## 1L GaTe in contact with Pb(111)
ML-r2SCAN+rVV10 results
unrelaxed work of separation: 0.33 J/m²